Calculated results with some random noise added

{"compound": "CuAu-I ordered InGaAs2", "space_group": "P-4m2", "system": "Te on As's site next to a vacancy of As, an ordered alloy", "method": "approximate DFT-HSE06", "pair binding energy ((Te(As)-V(As))× from Te(As)• + V(As)• + 2 e⁻, > 0 is attractive) [eV]": -0.17}
{"compound": "monoclinic O2Zr", "system": "complex formed by scandium on the zirconium site and carbon on the oxygen site", "method": "approximate DFT-HSE06", "remark": "C_O(+6) may not be converged", "pair binding energy ((C(O)-Sc(Zr))••••• from C(O)•••••• + Sc(Zr)′, > 0 is attractive) [eV]": 1.98}